Estimated by a model fitted to DFT

Calculations on a complex of a Hf vacancy and Hf-site Al in monoclinic HfO2 (space group P21/c) with estimated HSE06 yield an association energy for Al_{Hf}^- + V_{Hf}^2- ⇌ (Al_{Hf}–V_{Hf})^3- (> 0 is attractive) of 0.76 eV.